Ag4Ge6Nd2ScZn2 [P-4m2, tetragonal], neutral vacant Ag site, silver chemical potential at its upper limit / ML-DFT-r2SCAN / defect formation energy: 0.23 eV